Estimates, from a fitted model

Columns: ML-estimated band gap [electron volts]; ML-estimated Debye temperature Θ_D [K]; ML-estimated mean atomic volume [Å³]; ML-estimated bulk modulus B [gigapascals]; ML-estimated high-frequency permittivity
K2Mo2S2O11 3.44, 272, 15.2, 26, 3.17
CoHoLa2O6 (space group P21/c) 1.70, 409, 13.1, 150, 4.81
KTa₀.₀₈Ru₀.₉₂O₄ 0.93, 214, 16.9, 21, 4.25
CeClS (space group P4/nmm) 2.19, 284, 24, 66, 4.95
GaSb₀.₁As₀.₉ 1.13, 333, 23, 72, 11.6
Ni₂CdSn₀.₉Ge₀.₁S₄ 0.95, 274, 18.7, 66, 12.0
Cs₀.₉Rb₀.₁Br (space group Pm3̄m) 6.97, 146, 40, 16, 2.74
Na₀.₉₅Cu₀.₀₅Sb₂Se₄ 1.17, 162, 28, 24, 10.4